Machine-learning estimates, not calculations

When a Nb2C(100)/GaF3(01-12) stack is calculated with ML-predicted r2SCAN+rVV10 (remark: this method failed a lab check: work of separation), the work of separation is 2.13 J/m^2.
When Fd-3m YNi2(110) on Pm-3m VTc(110) is calculated with ML-predicted r2SCAN+rVV10, the work of separation is 4.41 J/m^2.
When a CuAl2(110)/PbSe(110) stack is calculated with ML-predicted r2SCAN+rVV10 (remark: this method failed a lab check: work of separation), the work of separation is 0.96 J/m^2.
We ran ML-predicted r2SCAN+rVV10 on a ScSb(100)/TiSi2(010) [Fddd] stack and found that its work of separation is 1.46 J/m^2.
When Fd-3m YRh2(110) on Pm-3m Sr3SnO(110) is calculated with ML-predicted r2SCAN+rVV10, the work of separation is 1.97 J/m^2.
When a Cu(100)/BaMg2P2(0001) stack is calculated with ML-predicted r2SCAN+rVV10 (remark: this method failed a lab check: work of separation), the work of separation is 1.5 J/m^2.
When a LaGa2(0001)/cubic ZnS(111)A stack is calculated with ML-predicted r2SCAN+rVV10 (remark: this method failed a lab check: work of separation), the work of separation is 1.71 J/m^2.
We ran ML-predicted r2SCAN+rVV10 on Imm2 Cu2SnTe3(010) on P42/nmc HfO2(001) (remark: this method failed a lab check: work of separation) and found that its work of separation is 0.28 J/m^2.
We ran ML-predicted r2SCAN+rVV10 on a TaC(100)/HfSiS(001) stack and found that its work of separation is 0.73 J/m^2.
We ran ML-predicted r2SCAN+rVV10 on a Ba2BiSbO6(11-20)/CsAu(110) stack and found that its work of separation is 0.46 J/m^2.
When a Zr3Si(100)/Mo3Si(100) stack is calculated with ML-predicted r2SCAN+rVV10, the work of separation is 3.99 J/m^2.
When a NbB(010)/VN(100) stack is calculated with ML-predicted r2SCAN+rVV10, the work of separation is 3.33 J/m^2.
We ran ML-predicted r2SCAN+rVV10 on Pt3Sn(111) in contact with C49-type TiSi2(010) (remark: this method has passed no lab check, and failed one on pairs that react) and found that its work of separation is 3.43 J/m^2.
We ran ML-predicted r2SCAN+rVV10 on an Yb(100)/hexagonal Co(10-10) stack and found that its work of separation is 2.8 J/m^2.
When an YZn(100)/CuAl2(211) stack is calculated with ML-predicted r2SCAN+rVV10, the work of separation is 2.83 J/m^2.
We ran ML-predicted r2SCAN+rVV10 on a Pt(110)/MnPd(101) stack and found that its work of separation is 4.93 J/m^2.